Machine-learning estimates, not calculations

| compound | method | remark | work of separation W_sep [J m-2] |
|---|---|---|---|
| cubic ScS(100)/tetragonal BiOI(001) stack | ML-estimated r2SCAN+rVV10 | this method failed a lab check: work of separation | 0.43 |
| P-31m Ta2N(10-10) on R3m GeTe(11-20) | ML-estimated r2SCAN+rVV10 | this method failed a lab check: work of separation | 2.36 |
| trigonal Co2AlSi2(11-20)/cubic RbBr(100) stack | ML-estimated r2SCAN+rVV10 | this method failed a lab check: work of separation | 0.3 |
| P4/mmm BaNb4O6(001) on Pm-3m SrHg(100) | ML-estimated r2SCAN+rVV10 | - | 1.48 |
| hexagonal Tc(10-10)/hexagonal TaGe2(0001) stack | ML-estimated r2SCAN+rVV10 | - | 4.28 |
| MoSi-terminated Mo3Si(001) (A15 structure) with a Ca(001) overlayer | ML-estimated r2SCAN+rVV10 | this method has passed no lab check, and failed one on pairs that react | 2.23 |
| I4/mmm TaNi2(110) on Pnma Sb2S3(100) | ML-estimated r2SCAN+rVV10 | this method failed a lab check: work of separation | 2.35 |
| Pm-3m PrHg(111) on P63mc PbI2(0001) | ML-estimated r2SCAN+rVV10 | this method failed a lab check: work of separation | 1.11 |
| monoclinic MoTe2(001)/hexagonal Nb2GaC(0001) stack | ML-estimated r2SCAN+rVV10 | - | 2.11 |
| cubic Ag(111)/orthorhombic Pd7Se4(100) stack | ML-estimated r2SCAN+rVV10 | - | 1.88 |
| cubic Cs2ZrCl6(110)/rhombohedral Ga7Te10(01-12) stack | ML-estimated r2SCAN+rVV10 | - | 0.26 |
| cubic Cr(110)/cubic BaMoO3(100) stack | ML-estimated r2SCAN+rVV10 | - | 3.13 |
| cubic LaNi2(100)/trigonal CaZn2As2(0001) stack | ML-estimated r2SCAN+rVV10 | this method failed a lab check: work of separation | 2.03 |
| Pm-3m SrHg(110) on P213 RuSi(110) | ML-estimated r2SCAN+rVV10 | this method failed a lab check: work of separation | 2.21 |
| orthorhombic Ru2Si(001)/cubic LuRh2(100) stack | ML-estimated r2SCAN+rVV10 | - | 3.85 |
| GeO2(100) (rutile structure) with a Sc(0001) overlayer | ML-estimated r2SCAN+rVV10 | this method failed a lab check: a work of adhesion's change between two substrates | 6.32 |
| tetragonal Nb4O5(100)/cubic Ge(110) stack | ML-estimated r2SCAN+rVV10 | this method failed a lab check: work of separation | 2.56 |
| orthorhombic TiSi(210)/monoclinic NbSb2(10-1) stack | ML-estimated r2SCAN+rVV10 | - | 1.39 |
| ThO2(111) (fluorite structure) with a Zr(0001) overlayer | ML-estimated r2SCAN+rVV10 | this method failed a lab check: a work of adhesion's change between two substrates | 1.66 |
| Cmcm NiB(010) on P-6m2 MoP(10-11) | ML-estimated r2SCAN+rVV10 | - | 3.44 |
| I41/amd Mg2NF(001) on Pnma LaAsTe(001) | ML-estimated r2SCAN+rVV10 | - | 0.95 |
| hexagonal Nb2GaC(0001)/trigonal Nd2O2S(0001) stack | ML-estimated r2SCAN+rVV10 | this method failed a lab check: work of separation | 2.05 |
| cubic TlBr(100)/tetragonal PrOI(001) stack | ML-estimated r2SCAN+rVV10 | - | 0.2 |
| VN(110) (rock salt structure) with a Sr(001) overlayer | ML-estimated r2SCAN+rVV10 | this method has passed no lab check, and failed one on pairs that react | 2.21 |
| hexagonal SrAgP(10-10)/tetragonal Ba3In2O6(001) stack | ML-estimated r2SCAN+rVV10 | - | 0.82 |
| monoclinic Ba3As14(010)/cubic TlBr(110) stack | ML-estimated r2SCAN+rVV10 | - | 0.37 |
| tetragonal V5Si3(101)/tetragonal Ti5Se4(100) stack | ML-estimated r2SCAN+rVV10 | - | 2.04 |
| Pnma Cr3C(010) on Im-3m Li(110) | ML-estimated r2SCAN+rVV10 | - | 2.43 |
| cubic LaSn3(100)/orthorhombic Co2Si(001) stack | ML-estimated r2SCAN+rVV10 | - | 2.57 |
| trigonal Ti3O(10-10)/hexagonal AlN(10-10) stack | ML-estimated r2SCAN+rVV10 | this method failed a lab check: work of separation | 3.02 |
| Pm-3n Mo3Ge(100) on I4/mmm OsAl2(001) | ML-estimated r2SCAN+rVV10 | this method failed a lab check: work of separation | 3.51 |
| tetragonal MgF2(110)/cubic TbNiSb(100) stack | ML-estimated r2SCAN+rVV10 | - | 0.95 |